These calculated values have been blurred a little, so none is exact.

Turning to the 1L-WS2/a-Si0.6Tb0.4O1.8 interface (remark: a learned potential made the glass; this method failed its lab check; 4f levels left out), the approximate r2SCAN with hybrid band edges valence band step from Si0.6Tb0.4O1.8 to WS2 amounts to about 2.8 eV.
Based on approximate HSE06, the (+6/+4) thermodynamic transition level below the conduction band edge for N on O's site next to a vacancy of O in InGaZnO4 (P2/m, an ordered alloy) (remark: N_O–v_O(+6) may not be converged; the host may rearrange around N_O–v_O(+4); N_O–v_O(+4) may not be converged) is estimated at 2.23 eV.
Approximate HSE06 puts the band offset shift (Ge − Si) for Pb in place of Ge or Si at the interface of Ge on Si(001) (1.69×10¹⁴ per cm²) at 0.0 eV.
Approximate r2SCAN+rVV10 with HSE06 band edges | ZrSeS on HfS3 | conduction band step from HfS3 to ZrSeS | 0.3 eV
Q: What is the approximate r²SCAN 3D migration energy Em (upper bound) for F migration by the interstitial mechanism in InGaAs2 (P-4m2, ordered zinc-blende, charge -1) (remark: The lowest form's or the saddle's largest moves, in the smaller cell and then in HSE06, add up to over 0.8 Å, so HSE06's value is less sure)? A: about 1.39 eV.
Our approximate r2SCAN+rVV10 estimate of the work of interfacial separation for the cubic ZnS(110)/tetragonal BaWO4(001) interface is 0.32 J m-2.
Result for the (Si_Ga–Mn_Ga) defect complex in hexagonal GaN, approximate HSE06 level, pair binding energy (neutral defects, energy released on pairing): about 1.9 eV.
Result for ScSi on InAlP2(001) (remark: this method failed a lab check: a barrier's change between two contacts on one III–V crystal; this method failed a lab check: a barrier's change between two nitrides or other such compounds on Si or Ge), approximate r2SCAN with HSE06 band edges level, Schottky barrier Φp: about 1.50 eV.
If approximate r²SCAN is used for the Mg–vacancy pair moving on the La sublattice in trigonal La2O3 (P-3m1, hexagonal, -4 charge state) (remark: The guest and the vacancy have formal charges of one sign, so they may repel, and be kept together only by the definition), the resulting migration energy in the (0 0 1) plane is 1.71 eV.
